Estimated by a model fitted to DFT

FeB-type TiB(101) grown on tetragonal YSi2(001); ML-predicted r2SCAN+rVV10; interface separation energy: 3.31 J/m²
cubic YSe(100) grown on tetragonal FePt(001); ML-predicted r2SCAN+rVV10; interface separation energy: 2.16 J/m²
tetragonal Mo5Si3(100) grown on tetragonal TiGa3(101); ML-predicted r2SCAN+rVV10; interface separation energy: 3.66 J/m²
rhombohedral LaCuO2(11-20) grown on rhombohedral RbLuO2(0001); ML-predicted r2SCAN+rVV10; interface separation energy: 0.48 J/m²
D019 Ti3Al(10-10) grown on fcc Cu(111); ML-predicted r2SCAN+rVV10; interface separation energy: 3.62 J/m²
hexagonal MoP(10-11) grown on hexagonal Nb3S4(11-20); ML-predicted r2SCAN+rVV10; interface separation energy: 2.17 J/m²
orthorhombic NiGe(001) grown on tetragonal BiOBr(001); ML-predicted r2SCAN+rVV10 (remark: this method failed a lab check: work of separation); interface separation energy: 0.34 J/m²
Be(0001)/MgWO4(010) (wolframite type); ML-predicted r2SCAN+rVV10 (remark: this method failed a lab check: a work of adhesion's change between two substrates); work of interfacial separation per unit area: 0.52 J/m²
trigonal Pr2O2S(0001) grown on orthorhombic ZnGeN2(100); ML-predicted r2SCAN+rVV10; interface separation energy: 1.37 J/m²
Imma BaAg2(011) on Fm-3m Au(111); ML-predicted r2SCAN+rVV10; interface separation energy: 1.78 J/m²
Pb(111)/CaO(001) (rock salt type); ML-predicted r2SCAN+rVV10 (remark: this method failed a lab check: a work of adhesion's change between two substrates); work of interfacial separation per unit area: 0.48 J/m²
monoclinic TiO(20-1) grown on rhombohedral Sb(0001); ML-predicted r2SCAN+rVV10; interface separation energy: 1.12 J/m²
hexagonal close-packed Os(0001) grown on orthorhombic Ag2GeS3(100); ML-predicted r2SCAN+rVV10 (remark: this method failed a lab check: work of separation); interface separation energy: 2.14 J/m²
hexagonal Hf2S(10-10) grown on cubic V3Sb(111); ML-predicted r2SCAN+rVV10; interface separation energy: 3.16 J/m²
Pnma Ru2Si(010) on Fd-3m Gd2Ti2O7(110); ML-predicted r2SCAN+rVV10 (remark: this method failed a lab check: work of separation); interface separation energy: 1.06 J/m²
cubic ScPt3(111) grown on face-centered cubic Pd(111); ML-predicted r2SCAN+rVV10; interface separation energy: 4.1 J/m²
cubic FeRh(111) grown on rhombohedral Y2C(0001); ML-predicted r2SCAN+rVV10; interface separation energy: 3.16 J/m²
tetragonal Fe2B(101) grown on rhombohedral GeTe(11-20); ML-predicted r2SCAN+rVV10 (remark: this method failed a lab check: work of separation); interface separation energy: 1.97 J/m²
trigonal AgScSe2(10-10) grown on tetragonal La2Pd2O5(100); ML-predicted r2SCAN+rVV10; interface separation energy: 1.36 J/m²
Fd-3m Ge(100) on I-42m Cu2WS4(001); ML-predicted r2SCAN+rVV10; interface separation energy: 0.44 J/m²
cubic NbO(100) grown on cubic InAs(100); ML-predicted r2SCAN+rVV10 (remark: this method failed a lab check: work of separation); interface separation energy: 3.06 J/m²
P-3m1 Sb2Te(0001) on P63mc MoN(10-11); ML-predicted r2SCAN+rVV10; interface separation energy: 1.51 J/m²
zircon-type CaCrO4(100) grown on cubic CdTe(110); ML-predicted r2SCAN+rVV10; interface separation energy: 0.49 J/m²
orthorhombic BiTi8O7(010) grown on orthorhombic CuSe2(001); ML-predicted r2SCAN+rVV10; interface separation energy: 1.53 J/m²
trigonal Sb2Te(0001) grown on B1 KF(100); ML-predicted r2SCAN+rVV10 (remark: this method failed a lab check: work of separation); interface separation energy: 0.18 J/m²
tetragonal InGaP2(100) [zincblende (110)] grown on rhombohedral AlF3(11-20); ML-predicted r2SCAN+rVV10; interface separation energy: 0.45 J/m²
tetragonal Hf2Si(001) grown on body-centered cubic Nb(100); ML-predicted r2SCAN+rVV10; interface separation energy: 4.81 J/m²
tetragonal HfSiS(001) grown on rhombohedral Ni3S2(10-11); ML-predicted r2SCAN+rVV10; interface separation energy: 0.7 J/m²
CrSi2-type NbGe2(10-11) grown on C49 ZrSi2(010); ML-predicted r2SCAN+rVV10; interface separation energy: 3.18 J/m²
monazite-type LaVO4(001) grown on cubic OsSi(110); ML-predicted r2SCAN+rVV10; interface separation energy: 1.16 J/m²
Ru(0001)/RhSi(001) (FeSi type); ML-predicted r2SCAN+rVV10 (remark: this method has passed no lab check, and failed one on pairs that react); work of interfacial separation per unit area: 4.17 J/m²
mullite-type Bi2Al4O9(010) grown on cubic CaF2(110); ML-predicted r2SCAN+rVV10; interface separation energy: 0.46 J/m²